ML estimates for real and hypothetical materials

According to ML-r2SCAN+rVV10, ZrCuO$_{3}$ (space group P2$_{1}$/m, #11) has an effective mass (holes) of 4.4 m_0. At the ML-r²SCAN level, La3Al3In4S6O9 (space group Pnma) shows a ΔE$_{f}$ of -2.39 eV per atom. At the ML-r²SCAN level, the (110) facet of Ga$_{8}$Rh$_{2}$Co$_{3}$ (space group Cmmm, #65) shows a γ$_{surf}$ of 1.36 J m-2. According to ML-r2SCAN+rVV10 with HSE06 band edges, BaPd(010) on an InSiTe$_{3}$(0001) substrate (remark: this method failed a lab check) has a φ$_{Bn}$ of 0.03 eV. According to ML-r²SCAN, the (010) surface of Ni2HgSiS4 (space group Pmn21) has a valence band maximum below the vacuum level of 5.16 eV. According to ML-r²SCAN, Al$_{19}$Hf$_{13.9}$Zr$_{3.6}$O$_{63.5}$ glass (remark: a learned potential made the glass) has a dielectric constant κ (static) of 14.2. At the ML-r²SCAN level, InCu$_{3}$ (space group Pmmn, #59) shows a ρ(300 K) of 5.0 μΩ·cm. At the ML model of the study of adsorption in HSE06+D4 (starting from r2SCAN's structures) level, the (100) facet of C$_{13}$H$_{13}$N$_{5}$O$_{6}$ (space group P-1, #2) shows an adsorption energy E$_{ads}$ of HCOO calculated using HSE06 with the D4 dispersion correction of -0.34 eV. At the ML-r2SCAN+rVV10 level, a neutral Na vacancy in Na3AuSe2 (space group P42/mnm) (Na-rich) shows a ΔE$_{f}$ of 3.06 eV. According to ML-r2SCAN+rVV10, Al$_{23.9}$Mg$_{11.7}$Na$_{11.2}$O$_{53.2}$ glass (remark: a learned potential made the glass) has an E of 99 GPa. According to ML-r²SCAN, La$_{3}$AcTe$_{3}$ (space group Cmmm, #65) has a ρ(300 K) of 50 μΩ·cm. According to ML-r2SCAN+U, V$_{2}$Cu$_{7}$O$_{6}$ (space group P-3, #147) has a predicted band gap E$_{g}$ of 0.00 eV. At the ML-r²SCAN level, PtRhSr (space group Imma, #74) shows a K$_{0}$ of 128 GPa. At the ML-HSE level, the I self-interstitial in δ-CdI$_{2}$O$_{6}$ (remark: further charges may be stable) shows a (1+/0) defect level above the top of the valence band of 2.34 eV. At the ML-r2SCAN with HSE06 band edges level, AlGaN$_{2}$(10-10) with a PtGe$_{2}$ overlayer (remark: this method failed a lab check) shows a φ$_{Bn}$ of 1.92 eV. At the ML-r²SCAN level, ordered W$_{0.5}$Mo$_{0.5}$B (space group Amm2, #38) shows a shear modulus G of 211 GPa.